Estimated by a model fitted to DFT

Task: estimate the ML-estimated HSE06 result for vanadium at an interstitial site next to a zirconium-on-gallium substitution in β-gallium sesquioxide.
Answer: binding energy (positive if they attract) (between neutral defects) 0.16 eV

Q: What does ML-HSE06 give for a nearest-neighbor pair of interstitial O and a Ni atom at an interstitial site in corundum (Al2O3)?
A: The binding energy of the complex formed via Ni_i(+2) + O_i(+1) → Ni_i–O_i(+3) is 0.04 eV.

Task: estimate the ML-HSE06 result for the Y_Ge-Mn_i pair in rutile GeO2.
Answer: binding energy (positive if they attract) (between neutral defects) 3.39 eV

Q: What does ML-predicted HSE06 give for the first-neighbour pair formed by interstitial Si and a single P atom replacing Si in c-Si?
A: The binding energy (positive if they attract) (P_Si(+1) + Si_i(-1) → P_Si–Si_i(0)) is 1.2 eV.

Q: What does surrogate HSE06 give for the P_N-Ti_Si complex in sinoite (Si2N2O)?
A: The binding energy (Fermi level at the valence band's top) is 1.31 eV.

Task: estimate the ML-HSE06 result for the Be_i defect paired with a single Sn atom replacing Si at nearest-neighbour distance in β-Si3N4.
Answer: binding energy (attraction positive) for Sn_Si(0) + Be_i(0) → Sn_Si–Be_i(0) 2.11 eV

Task: estimate the ML-HSE06 result for the N_As-Si_As complex in zinc-blende BAs.
Answer: complex binding energy for total charge -1 0.12 eV

Task: estimate the ML-predicted HSE06 result for a complex of C substituting for As and a Na atom occupying a Ga site in cubic GaAs.
Answer: energy lowering upon pairing, C_As(-1) + Na_Ga(-1) → C_As–Na_Ga(-2) 0.09 eV

Q: What does ML-HSE06 give for the Se_O-Ni_i pair in o-HfO2 (Pca21)?
A: The binding energy (attraction positive) for Se_O(0) + Ni_i(+2) → Se_O–Ni_i(+2) is 0.65 eV.

Q: What does ML-estimated HSE06 give for C at a substitutional site paired with a vanadium interstitial defect in Ge?
A: The pairing energy for neutral defects (positive means attraction) is 0.43 eV.

Q: What does surrogate HSE06 give for the Hf_Al substitutional defect and P on the Al sublattice on neighbouring sites in rhombohedral LaAlO3?
A: The binding energy evaluated at the valence band's top is -0.13 eV.

Task: estimate the surrogate HSE06 result for a vacancy of N next to interstitial K in wurtzite GaN (P63mc).
Answer: complex binding energy, v_N(-1) + K_i(+1) → v_N–K_i(0) 1.34 eV

Task: estimate the ML-predicted HSE06 result for a single W atom replacing In directly beside a single K atom replacing In in InGaZnO4 (P2/m) (an ordered alloy).
Answer: binding energy (positive if they attract) (between neutral defects) 5.29 eV

Q: What does ML-estimated HSE06 give for K at a Zr site paired with a Mg_Zr substitution in monoclinic ZrO2 (P21/c)?
A: The charge-conserving binding energy for K_Zr(-1) + Mg_Zr(-2) → K_Zr–Mg_Zr(-3) is 1 eV.

Task: estimate the ML-HSE06 result for Ga on O's site next to Re on Hf's site in hafnon (HfSiO4).
Answer: E_B (neutral) 2.8 eV

Task: estimate the estimated HSE06 result for the Sb_Ga substitutional defect in the first coordination shell of a single Al atom replacing Ga in zinc-blende GaP.
Answer: binding energy (positive if they attract) (Al_Ga(0) + Sb_Ga(0) → Al_Ga–Sb_Ga(0)) 0.11 eV

Task: estimate the ML-predicted HSE06 result for a nearest-neighbor pair of interstitial O and an extra, interstitial Mn atom in h-BN.
Answer: binding energy of the complex formed via Mn_i(+1) + O_i(0) → Mn_i–O_i(+1) 2.64 eV

Q: What does ML-estimated HSE06 give for a vacancy of O next to interstitial Na in cubic Sc2O3?
A: The binding energy (positive if they attract) (between neutral defects) is 1.2 eV.

Q: What does surrogate HSE06 give for Be occupying one C site immediately neighbouring the Cu interstitial in diamond?
A: The binding energy when E_F lies at the conduction band's bottom is 1.3 eV.

Q: What does ML-HSE06 give for I on Te's site next to Na on Cd's site in zinc-blende CdTe?
A: The complex binding energy, I_Te(+1) + Na_Cd(-1) → I_Te–Na_Cd(0) is 0.62 eV.

Q: What does ML-HSE06 give for the W_Hf-Zn_Zr complex in Hf0.5Zr0.5O2 in hafnia's polar orthorhombic form, with Hf and Zr in alternate (001) planes?
A: The binding energy of the 0 complex is 1.08 eV.

Task: estimate the ML-estimated HSE06 result for the Ni_i defect in the first coordination shell of one P atom in an interstitial position in zinc-blende InP.
Answer: binding energy (positive if they attract) (Ni_i(+2) + P_i(+1) → Ni_i–P_i(+3)) 0.03 eV

Q: What does estimated HSE06 give for the F-on-C substitution directly beside the O-on-C substitution in 4H-SiC?
A: The energy released by the reaction F_C(+1) + O_C(0) → F_C–O_C(+1) is 1.34 eV.

Task: estimate the surrogate HSE06 result for the Re_Si substitutional defect directly beside the F-on-O substitution in α-quartz SiO2.
Answer: pair binding energy at total charge +1 1.08 eV